Estimates for ideal, clean interfaces

Compound	Method	Remark	Work of separation (WoS) [J/m2]
tetragonal Ta2Si(211) covered by cubic RhSi(110)	ML-estimated r2SCAN+rVV10	-	3.5
cubic K2Se(111) covered by rhombohedral PtCoO2(0001)	ML-estimated r2SCAN+rVV10	this method failed a lab check: work of separation	1.2